Formula & Space group & Theory & Remark & Result \\
\hline
monoclinic Y7TiAl7Si3Mo7C7 & C2/m, no. 12 & ML-r²SCAN & - & formation energy -0.5 eV per atom \\
monoclinic Be2Si2Ni5Ge2B2 & P21, no. 4 & ML-r²SCAN & - & formation energy -0.2 eV per atom \\
amorphous ZrO2–TiO2 (94 mol% ZrO2, 6 mol% TiO2) & - & ML-r2SCAN with HSE06's shift & a learned potential made the glass; this method failed a lab check & estimated Tauc gap 4.7 eV \\
ErAu on CdSe(0001) & - & ML-r²SCAN & - & interface energy -1.1 J/m² \\
cubic beryllium sulfide (110)/cubic silicon(110) stack & - & ML-r2SCAN+rVV10 with HSE06 band edges & - & valence offset (film less substrate) -2.2 eV \\
tetragonal Hf2Co4NiSn2Pt15(001) & P4/mmm, no. 123 & an ML model of the study of adsorption in HSE06 (starting from r2SCAN's structures) & - & adsorption energy of HCOO by HSE06 -0.9 eV \\
ScLa3O6 & Pca21 & ML-r²SCAN & - & estimated band gap 4.1 eV \\
triclinic LaSnGe(010) & P-1, no. 2 & ML-RPBE & - & adsorption energy of OH by RPBE -1.0 eV \\
monoclinic BaNi4P5Rh & C2, no. 5 & ML-GGA-PBEsol & - & bulk modulus 111 GPa \\
rhombohedral CdAlAsTe & R3m, no. 160 & ML-r2SCAN+rVV10 & - & estimated band gap 1.0 eV \\
cubic BaMoO3(110) & Pm-3m, no. 221 & ML-r2SCAN+rVV10 & - & work function 3.6 eV \\
amorphous Al61Co35Y4 oxide & - & ML-r2SCAN with HSE06's shift & a learned potential made the glass; this method failed a lab check & estimated Tauc gap 4.2 eV \\
orthorhombic TiTeSe2O8 & Ibca, no. 73 & ML-r2SCAN+rVV10 & - & mean electron effective mass 2.5 electron masses \\
monoclinic Lu2Co3Si5 & C2/c, no. 15 & ML-r²SCAN & - & formation energy -0.7 eV per atom \\
hexagonal ScFe7Ir7O15(11-20) & P63/mmc, no. 194 & ML-r²SCAN & - & work function 4.6 eV \\
hexagonal Sr2CoPdAs2 & P-6m2, no. 187 & ML-r²SCAN & - & plasma frequency 2.6 eV \\
trigonal hafnium disulfide (0001)/orthorhombic strontium zinc oxide (001) stack & - & ML-r2SCAN+rVV10 & this method failed a lab check & work of separation 0.5 J/m² \\
NaLi2SnBi3PbAu2 & P-1 & ML-r²SCAN & - & shear modulus 15 GPa \\
monoclinic BaYSc2In3Ir2 & C2/m, no. 12 & ML-r²SCAN & - & estimated band gap 0.0 eV \\
TiRu3Mo8 & P3m1 & ML-r²SCAN & - & bulk modulus 270 GPa \\
tetragonal Mo3Al(102) & P4/nmm, no. 129 & ML-GGA-PBEsol & - & work function 4.6 eV \\
Ag7Zr6F31 & R-3 & ML-r²SCAN & - & shear modulus 28 GPa \\
monoclinic CsLa(SO4)2 & P21/c, no. 14 & ML-r²SCAN & - & hole mass 14 m_e \\
Ga2AsSb(110) with a HfNi2Ga overlayer & - & ML-r2SCAN with HSE06 band edges & this method failed a lab check & electron barrier 0.0 eV \\